Provenance: each value below was estimated by a machine-learned model emulating the named method, and none was calculated or measured. Some random noise has been added.

In estimated hybrid DFT (HSE06), the binding energy (positive if they attract) (between neutral defects) associated with a nearest-neighbor $\mathrm{Fe_{Ge}}$–$\mathrm{Nb_{i}}$ pair in zinc-blende SiGe (an ordered alloy) is about 2.2 eV.
The estimated hybrid DFT (HSE06) trapping energy (energy released when the neutral cluster binds one more neutral interstitial) for S at an interstitial site bound to a vacancy whose nearest neighbours include one B in α-Ge is about 3.9 eV.
When a nearest-neighbor Co_i–Ti_Si pair in silicon-I is treated with estimated hybrid DFT (HSE06), the binding energy (positive if they attract) (between neutral defects) is 1.0 eV.
The value we adopt for the estimated hybrid DFT (HSE06) pair binding energy (energy released on pairing) for neutral pair from neutral constituents of the Li-In pair (Li_i–In_Si) in diamond cubic Si is 1.4 eV.
